# Estimates from a network trained on simulations (not calculations)

- AgAlOTe (P4/nmm): ML-DFT-r2SCAN lowest unscreened intraband plasma energy over electric-field directions 1.20 eV
- Y16RuPb7O40 (C2, #5): ML-r²SCAN shifted to the HSE06 gap index of refraction n for 589 nm light 2.24
- Tl2Te5 (Cc, #9): ML-r²SCAN and r²SCAN+rVV10 frequency of the highest polar LO mode 158 1/cm
- C10H12B6O (P2): ML-r²SCAN+rVV10 shifted to the HSE06 gap index of refraction n for 589 nm light 1.93
- Al3RhAu2Ga3 (P-62m, #189): ML-DFT-r2SCAN optical reflectivity R at 450 nm 58.6 %
- Cu4GeP2O12 (P63mc): ML-r²SCANh net spin moment 0.015 μB/atom
- Hf6VN (10-10) surface (P-31c, #163): ML-DFT-r2SCAN tensile surface stress τ averaged over in-plane directions 1.47 N/m
- Rh4Si3P (Pm): ML-DFT-r2SCAN ħω_p,min 1.73 eV
- Sc4FeIr2 (R-3m, #166): ML-DFT-r2SCAN worst-axis ρ_0λ 26.2 ×10⁻¹⁶ Ω m²
- Y5Mg4Ru (P4/mmm, #123): ML-DFT-r2SCAN mean imaginary dielectric constant ε₂ due to interband transitions at wavelengths of 800 to 2500 nm 27.8
- KSi2As19 (P21/c, #14): ML-r²SCAN shifted to the HSE06 gap static index of refraction (electronic only) 3.17
- SrLa4Al4HfO15 (Cmmm, #65): ML-r²SCAN shifted to the HSE06 gap double refraction for 589 nm light 0.0122
- Mn2TiSnO6 (R3, #146): ML-r²SCAN+U shifted to the HSE06 gap ordinary index n_o at 589 nm (E ⊥ c) 2.24
- NaTmF4 (P3), at 300 K: ML-DFT-r2SCAN percentage share of four-phonon interactions in the scattering of heat-conducting phonons 8.6
- Y4In2CN (P-3m1, #164): ML-DFT-r2SCAN interband contribution to ε_2 at 2 eV 11.6
- GaSbS4 (P-1, #2): ML-r²SCAN + SOC r2SCAN band gap with spin-orbit coupling 1.56 eV